Crystal, Theory, Remark, Work of separation [J/m²]
MgAu(110) [Pm-3m] on top of Ba2ZnAs2(010) [Ibam], ML-r2SCAN+rVV10, this method failed a lab check, 0.88
"Im-3m Nb(110) on Pnma NiGe(001), fit 3", ML-r2SCAN+rVV10, this method failed a lab check, 3.53
BN(0001) [P63/mmc] on top of MnPt(110) [P4/mmm], ML-r2SCAN+rVV10, this method failed a lab check, 0.52
Pnma SrCaGe(001) on P3221 GeO2(10-10), ML-r2SCAN+rVV10, this method failed a lab check, 2.82
InSb(110) [F-43m] on top of WC(10-10) [P-6m2], ML-r2SCAN+rVV10, this method failed a lab check, 1.60
LiF(100) [Fm-3m] on top of CoSi2(111) [Fm-3m], ML-r2SCAN+rVV10, this method failed a lab check, 0.40
AuSn4(001) [Ccce] on top of SiO2(101) [P41212], ML-r2SCAN+rVV10, this method failed a lab check, 1.45
"LiF(100) [Fm-3m] on top of MoSe2(0001) [P63/mmc], lattice match 2", ML-r2SCAN+rVV10, this method failed a lab check, 0.28
"P-3m1 ZrS2(0001) on Pbca HfO2(010), fit 2", ML-r2SCAN+rVV10, this method failed a lab check, 0.47
"HfB2(11-20) [P6/mmm] on top of InSe(0001) [R3m], lattice match 2", ML-r2SCAN+rVV10, this method failed a lab check, 0.96
TaAs(001) [I41md] on top of ZnSe(111)A [F-43m], ML-r2SCAN+rVV10, this method failed a lab check, 2.23
Ni3Sn4(20-1) [C2/m] on top of TaON(100) [P21/c], ML-r2SCAN+rVV10, this method failed a lab check, 1.09
CdF2(111) [Fm-3m] on top of Os(0001) [P63/mmc], ML-r2SCAN+rVV10, this method failed a lab check, 1.26
Ca2Ta2O7(100) [Fd-3m] on top of MgSb2O6(100) [P42/mnm], ML-r2SCAN+rVV10, this method failed a lab check, 1.66
"C2221 Y3TaO7(110) on P63/mmc BN(0001), fit 2", ML-r2SCAN+rVV10, this method failed a lab check, 0.48
Na(110) [Im-3m] on top of Sm2O2S(01-11) [P-3m1], ML-r2SCAN+rVV10, this method failed a lab check, 0.43
CaWO4(001) [I41/a] on top of Ba3P4(110) [Fdd2], ML-r2SCAN+rVV10, this method failed a lab check, 0.55
AlInP2(112) [P-4m2] [zincblende (110)] on top of FeAs2(010) [Pnnm], ML-r2SCAN+rVV10, this method failed a lab check, 1.19
C2/m CuAl(11-2) on Fm-3m TiN(100), ML-r2SCAN+rVV10, this method failed a lab check, 1.61
Na(111) [Im-3m] on top of Cu2ZnGeS4(001) [I-42m], ML-r2SCAN+rVV10, this method failed a lab check, 1.28
CoSi2(110) [Fm-3m] on top of MgPd(110) [Pm-3m], ML-r2SCAN+rVV10, this method failed a lab check, 2.86
Ra(110) [Im-3m] on top of Ru(10-10) [P63/mmc], ML-r2SCAN+rVV10, this method failed a lab check, 2.29
"Pnna BiNbO4(010) on Fm-3m Li2S(110), fit 3", ML-r2SCAN+rVV10, this method failed a lab check, 0.70
BaSrTi2O6(100) [I4mm] [perovskite (110)] on top of BaZrO3(100) [Pm-3m], ML-r2SCAN+rVV10, this method failed a lab check, 1.85